These calculated values have been blurred a little, so none is exact

{"compound": "α-Al2O3", "space_group": "R-3c", "system": "Hf on Al's site next to Y on Al's site", "method": "approximate HSE06", "binding energy E_b (neutral defects, positive if bound) [eV]": -0.33}